Throughout this document, values are a machine-learned model's estimates of what the named functional would produce, not calculations or measurements. Some random noise has been added.

With the estimated r2SCAN functional, the segregation energy (negative when the best interface site is more stable than a site inside the semiconductor) for the Zn_i defect placed at the VGe2-on-Si(110) interface (remark: an idealized interface) works out to -2.0 eV.
The relaxed work of separation obtained with estimated r2SCAN+rVV10 for the RuAl(110)/NiGe(011) (MnP structure) interface with a sheet density of 1.3e15 H atoms per cm² (remark: this method has passed no lab check, and failed one on pairs that react) is 1.7 J/m².
For the binding energy (energy released when two neutral defects form a neutral pair) for silicon with one Na atom in an interstitial position sitting right next to Cl on the Si sublattice, the estimated HSE06 value is 1.8 eV.
With estimated HSE06, the defect-pair binding energy for the nearest-neighbour pair of an interstitial Ru atom and one Mn atom in place of a host Si atom in SiGe, ordered as zinc blende (the real alloy is random) (remark: all defects neutral) is 2.4 eV.
The pair binding energy (energy of the isolated neutral defects minus that of the neutral pair) obtained with estimated HSE06 for a single O interstitial and the Mn interstitial in adjacent positions in the hafnon, HfSiO4 lattice is 4.1 eV.
As for a substitutional Ga atom at the junction of La (fcc) and Si(001) (remark: an idealized interface), the segregation energy per atom (most stable interface position minus a position inside the semiconductor) with estimated r2SCAN comes out at -1.4 eV.
The estimated HSE06 data give the binding energy (cost of moving the two defects far apart, all species neutral) for SiGe, ordered as zinc blende (the real alloy is random) containing the Ni interstitial and Ru on the Si sublattice as nearest neighbours as about 1.33 eV.
As for W(110)/WC-ended ζ-Fe2N-type W2C(110) with Mn at 3/4 monolayer coverage between film and substrate (remark: not checked against measurements), the relaxed work of adhesion with estimated r2SCAN comes out at about 5.1 J/m².
Estimated r2SCAN predicts the segregation energy (energy change on moving the dopant from inside the semiconductor to its most stable interface site) for a substitutional Al atom at the plane of contact between Ti and Si(001) (remark: an idealized interface) to be -1.48 eV.
Going by estimated r2SCAN, the work of separation (relaxed, with the impurity staying on whichever surface gives the lower energy) for fluorite-type CoSi2(111) covered first with Mg at 8.2 atoms per nm² and then with AgMg(110) (remark: not checked against measurements) should be 1.6 J/m2.
Estimated dopant segregation energy (best interface site relative to the semiconductor interior, negative if the interface is preferred) for one Ru atom in an interstitial position placed at the Na-on-Ge(111) interface (remark: an idealized interface) (estimated r2SCAN): -1.0 eV.
If you need the overall binding energy for a vacancy whose nearest neighbours include one Zn and three Bi in Si (remark: all defects neutral), estimated HSE06 gives 7.5 eV.
Result for S occupying one Si site where PdCu3 (relaxed from COD 5910109) meets Si(110) (remark: an idealized interface), estimated r2SCAN level, best-site segregation energy: -2.3 eV.
Density functional theory with estimated HSE06 puts the binding energy (cost of moving the two defects far apart, all species neutral) for wurtzite BeO with one B atom in an interstitial position sitting right next to Sb occupying one O site at about 4.7 eV.
Note on a substitutional Mg atom at the interface of Y (hcp) on SiGe(001) (remark: an idealized interface): bulk-to-interface segregation energy with estimated r2SCAN is -2.26 eV.
The predicted binding energy (separated minus paired, all defects neutral) for β-Ga2O3 with the Te_O substitutional defect sitting right next to an interstitial Cu atom, using estimated HSE06, is about -0.77 eV.
In the estimated r2SCAN description of amorphous SrO on SiGe(001) with the Al_Si substitutional defect at the interface (remark: an idealized interface; a learned potential made the glass), the interface segregation energy (referenced to the dopant inside the semiconductor, negative if the best interface site attracts it) is -0.13 eV.
We report the estimated r2SCAN+rVV10 relaxed film-substrate work of separation for Ta-ended tungsten carbide-type TaN(10-12) coated with W(110), with Al impurities at 1.1e15 cm⁻² at the boundary (remark: this method has passed no lab check, and failed one on pairs that react) as 3.7 J/m².
